| formula | space group | theory | F$_{vib}$(600 K) [meV per atom] |
|---|---|---|---|
| SbAsSe$_{3}$ | Pnma, no. 62 | ML-r2SCAN+rVV10 | -213 |